Task: estimate the ML-DFT (r2SCAN) result for TiSiAgAu6 in P2_1/m.
Answer: bulk modulus B_0 137 GPa